Estimates for ideal, clean interfaces

Pm-3m ThRh3 (111) on top of Im-3m Na (110) by ML-predicted r2SCAN+rVV10 → work per unit area to separate the interface into two free surfaces 1.4 J m⁻²
Pnnm NiSb2 (010) on top of Im-3m Fe (100) by ML-predicted r2SCAN+rVV10 → work per unit area to separate the interface into two free surfaces 2.59 J m⁻²
P-4m2 CdZnTe2 (100) [zincblende (110)] on top of Fd-3m La2Zr2O7 (110) by ML-predicted r2SCAN+rVV10 → work per unit area to separate the interface into two free surfaces 0.42 J m⁻²
F-43m NiMnSb (110) on top of I4/mmm Pr2O2Te (103) by ML-predicted r2SCAN+rVV10 (remark: this method failed a lab check: work of separation) → work per unit area to separate the interface into two free surfaces 1.15 J m⁻²
P4_2/mnm MoO2 (100) on top of Fm-3m LiBr (100) by ML-predicted r2SCAN+rVV10 (remark: this method failed a lab check: work of separation) → work per unit area to separate the interface into two free surfaces 0.19 J m⁻²
Pm-3m YAg(111) on P-3c1 Mg4Nb2O9(0001) by ML-predicted r2SCAN+rVV10 (remark: this method failed a lab check: work of separation) → work per unit area to separate the interface into two free surfaces 2.2 J m⁻²
Pm-3m BaSnO3 (100) on top of Pna2_1 ZnCl2 (100) by ML-predicted r2SCAN+rVV10 → work per unit area to separate the interface into two free surfaces 0.96 J m⁻²
R32 Ni3Se2 (10-11) on top of I-43d Y2C3 (110) by ML-predicted r2SCAN+rVV10 → work per unit area to separate the interface into two free surfaces 1.95 J m⁻²